compound & space group & system & theory & remark & result \\
\hline
MgS & R3m & Al on Mg's site, in the growth that favours it most & ML-r²SCAN with HSE06 band edges & further charges may be stable & energy of defect formation with the Fermi level at the gap centre -0.59 eV \\
amorphous Ge37As23S30Se10 & - & - & ML-r²SCAN+D3 & a learned potential made the glass & formation energy per atom -0.08 eV/atom \\
monoclinic ZnWO$_{4}$(110) on orthorhombic Si$_{2}$N$_{2}$O(110) & - & - & ML-r²SCAN+rVV10 with HSE06 band edges & - & VBO (ZnWO$_{4}$ − Si$_{2}$N$_{2}$O) -1.46 eV \\
I-42d AgInTe2(110) on R-3m RbTmO2(0001), fit 2 & - & - & ML-r²SCAN+rVV10 with HSE06 band edges & 4f levels left out & VBO (AgInTe$_{2}$ − RbTmO$_{2}$) -0.29 eV \\
cubic KMgF$_{3}$(100) on trigonal MgCl$_{2}$(0001) & - & - & ML-r²SCAN+rVV10 with HSE06 band edges & - & VBO (KMgF$_{3}$ − MgCl$_{2}$) -0.06 eV \\
Bi17H15N2O2 & Cc & - & ML-r²SCAN+rVV10 & - & hole effective mass m$_{p}$* 0.91 m0 \\
amorphous hafnium titanium silicon oxide (Hf$_{0.76}$Ti$_{0.13}$Si$_{0.11}$O$_{2}$) & - & - & ML-r²SCAN & a learned potential made the glass & total dielectric constant (electronic + ionic) 17.7 \\
Cu$_{3}$Au(111) deposited on ThO$_{2}$(111) (fluorite type) & - & - & ML-r²SCAN+rVV10 with HSE06 band edges & - & Φ$_{Bn}$ 2.74 eV \\
Mg2CdAs2 & Ibca & - & ML-r²SCAN & - & electronic contribution to the dielectric constant from r2SCAN 9.7 \\
monoclinic RaTm$_{2}$O$_{4}$ & C2/c & point defect $\mathrm{F_{O}}$ & an ML model of the study of a defect (r²SCAN, against HSE06's band edges) & further charges may be stable & formation energy of the defect with the Fermi level at mid-gap, under growth conditions that favour it -0.91 eV \\
cubic LaMg(100)/hexagonal Zr(10-11) interface & - & - & ML-r²SCAN+rVV10 & this method failed a lab check & separation work 2.26 J m⁻² \\
amorphous Ti52P48 oxide & - & - & ML-r²SCAN & a learned potential made the glass & total dielectric constant (electronic + ionic) 12.8 \\
triclinic KBH$_{2}$Cl$_{8}$ & P-1 & - & ML-r²SCAN+rVV10 & - & hole effective mass m$_{p}$* 6.6 m0 \\
a-Si-Al-O-N (cation ratio Si:Al = 56:44, N/(N+O) = 0.36) & - & - & ML-r²SCAN & a learned potential made the glass & estimated band gap (tail states included) 3.53 eV \\
monoclinic KMn$_{2}$Se$_{4}$(111) slab & P2/m & - & ML-r²SCAN & - & γ$_{surf}$ 0.23 J m⁻² \\
In$_{0.3125}$Ga$_{0.6875}$As$_{0.75}$Sb$_{0.25}$/In$_{0.8125}$Al$_{0.0625}$Ga$_{0.125}$As interface, pseudomorphic on InP(001) & - & - & ML-HSE06 + spin-orbit coupling & this method failed a lab check & CBO (In$_{0.8125}$Al$_{0.0625}$Ga$_{0.125}$As − In$_{0.3125}$Ga$_{0.6875}$As$_{0.75}$Sb$_{0.25}$) -0.21 eV \\
tetragonal YScGe(112) slab & I4/mmm & - & ML-r²SCAN & - & vacuum work function 3.65 eV \\
hexagonal Zn$_{3}$Ru$_{3}$SnP$_{2}$ & P-62m & - & ML-r²SCAN & - & unscreened plasma frequency 3.28 eV \\
monoclinic Rb$_{2}$In$_{2}$Ga$_{7}$AgAs$_{6}$P$_{4}$ & P2$_{1}$ & - & ML-r²SCAN & - & electronic contribution to the dielectric constant from r2SCAN 10.3 \\
orthorhombic calcium azide (Ca(N$_{3}$)$_{2}$) & Fddd & neutral point defect $\mathrm{V_{N}}$, nitrogen chemical potential at its upper limit & ML-r²SCAN & - & defect formation enthalpy ΔH$_{f}$ 0.63 eV \\
interface between Pd$_{2}$Si and Cd$_{2}$SeTe(001) & - & - & ML-r²SCAN & - & γ$_{int}$ 0.95 J m⁻² \\
orthorhombic CrAl$_{6}$ & Cmcm & - & ML-PBEsol + spin-orbit coupling & - & electrical resistivity at 300 K 47 micro-ohm cm \\
LaGa2 on AlGaN2(0001) & - & - & ML-r²SCAN & - & γ$_{int}$ 1.18 J m⁻² \\
triclinic C$_{16}$H$_{12}$N$_{4}$O$_{22}$Rb$_{2}$U & P-1 & 300 K & ML-r²SCAN+U & - & phonon thermal conductivity of the isotopically pure crystal 0.93 W m⁻¹ K⁻¹ \\
BS & R-3m & interstitial H, in the growth that favours it most & ML-r²SCAN+rVV10 with HSE06 band edges & further charges may be stable & energy of defect formation with the Fermi level at the gap centre 2.91 eV \\
ruthenium containing dissolved titanium at 750 kelvin & - & - & ML-r²SCAN & - & free energy of grain boundary segregation -0.28 eV \\
monoclinic FrK$_{2}$TlNd$_{4}$Te$_{8}$ & C2/m & - & ML-HSE & 4f levels left out & estimated E$_{gap}$ 1.79 eV \\
CsZn₄Ga₅S₁₂ & P1 & - & ML-HSE & - & estimated E$_{gap}$ 3.52 eV \\
Na6Ca8Ni3As8C4N4 & Pc & - & ML-r²SCANh & - & estimated E$_{gap}$ 1.01 eV \\
tetragonal Ta$_{4}$NiC$_{4}$(100) slab & I4/m & - & ML-r²SCAN & - & vacuum work function 3.88 eV \\
amorphous Hf80Nb13Pb7 oxide & - & - & ML-r²SCAN+rVV10 & a learned potential made the glass & formation energy per atom -3.49 eV/atom \\
1L-PtTe$_{2}$ on a Sn(101) electrode & - & - & ML-r²SCAN+rVV10 & - & unrelaxed work of separation W$_{sep}$ 0.53 J m⁻² \\